{"compound": "Mg2ZrO4", "space_group": "Imma", "system": "Mg and Zr on each other's sites, charge: 0", "method": "ML-DFT-r2SCAN", "energy required to interchange two atoms on nearby lattice sites [eV]": 0.62}
{"compound": "orthorhombic Mo₆Mg₁₃As₄O₃₂", "space_group": "P2₁2₁2₁, no. 19", "system": "Mo–Mg exchange defect, charge: 0", "method": "ML-r²SCAN+U", "energy required to interchange two atoms on nearby lattice sites [eV]": 1.54}
{"compound": "triclinic ordered Al₂Se₂.₂₅S₀.₇₅", "space_group": "P1̄, no. 2", "system": "S–Se exchange defect, charge: 0", "method": "ML-r²SCAN+rVV10", "energy required to interchange two atoms on nearby lattice sites [eV]": -0.11}
{"compound": "triclinic TaYON₂", "space_group": "P1, no. 1", "system": "Y–Ta exchange defect, charge: 0", "method": "ML-DFT-r2SCAN", "energy required to interchange two atoms on nearby lattice sites [eV]": 2.55}
{"compound": "tetragonal MnNi intermetallic", "space_group": "P4/mmm, no. 123", "system": "Mn–Ni exchange defect, charge: 0", "method": "ML-DFT-r2SCAN", "energy required to interchange two atoms on nearby lattice sites [eV]": 1.39}
{"compound": "tetragonal Sc₂PS", "space_group": "P4/mmm, no. 123", "system": "Sc–S exchange defect, charge: 0", "method": "ML-r²SCAN+rVV10", "energy required to interchange two atoms on nearby lattice sites [eV]": 7.95}
{"compound": "tetragonal lithium silver arsenide (Li₅AgAs₂)", "space_group": "I4̄2d, no. 122", "system": "Ag–Li exchange defect, charge: 0", "method": "ML-DFT-r2SCAN", "energy required to interchange two atoms on nearby lattice sites [eV]": 0.44}
{"compound": "orthorhombic Ca₅GeBi₂", "space_group": "Pnma, no. 62", "system": "Ge–Ca exchange defect, charge: 0", "method": "ML-r²SCAN+rVV10", "energy required to interchange two atoms on nearby lattice sites [eV]": 4.45}
{"compound": "Sr2CaLa4Y2Se12", "space_group": "Pm", "system": "Ca and Se on each other's sites, charge: 0", "method": "ML-r²SCAN+rVV10", "energy required to interchange two atoms on nearby lattice sites [eV]": 5.81}
{"compound": "monoclinic ordered HfGe₀.₂₅Si₀.₇₅", "space_group": "P2₁/m, no. 11", "system": "Ge–Si exchange defect, charge: 0", "method": "ML-DFT-r2SCAN", "energy required to interchange two atoms on nearby lattice sites [eV]": 0.05}
{"compound": "Ni3As4O6F6", "space_group": "P21/c", "system": "Ni and As on each other's sites, charge: 0", "method": "ML-r²SCAN+U", "energy required to interchange two atoms on nearby lattice sites [eV]": 2.64}
{"compound": "trigonal neodymium oxytelluride (Nd₂O₂Te)", "space_group": "P3̄m1, no. 164", "system": "O–Te exchange defect, charge: 0", "method": "ML-DFT-r2SCAN", "energy required to interchange two atoms on nearby lattice sites [eV]": 3.86}
{"compound": "hexagonal Zn₅Ga₄ intermetallic", "space_group": "P6₃/mcm, no. 193", "system": "Ga–Zn exchange defect, charge: 0", "method": "ML-DFT-r2SCAN", "energy required to interchange two atoms on nearby lattice sites [eV]": 0.05}
{"compound": "orthorhombic barium zirconium copper oxide (Ba₄Zr₃Cu₂O₁₂)", "space_group": "Pbam, no. 55", "system": "Ba–Zr exchange defect, charge: 0", "method": "ML-DFT-r2SCAN", "energy required to interchange two atoms on nearby lattice sites [eV]": 3.60}
{"compound": "RuGa", "space_group": "Pm-3m", "system": "Ga and Ru on each other's sites, charge: 0", "method": "ML-DFT-r2SCAN", "energy required to interchange two atoms on nearby lattice sites [eV]": 1.96}
{"compound": "tetragonal chromium phosphate (CrPO₄)", "space_group": "I4₁/a, no. 88", "system": "Cr–P exchange defect, charge: 0", "method": "ML-DFT-r2SCAN", "energy required to interchange two atoms on nearby lattice sites [eV]": 3.48}